YTlSiS4 in P21, no. 4 / ML-r2SCAN + spin-orbit coupling / SOC-induced valence-band spin splitting: 3.1 meV
Pt3MgSc2 in P4/mmm, no. 123 / ML-r²SCAN / R(633 nm): 69 %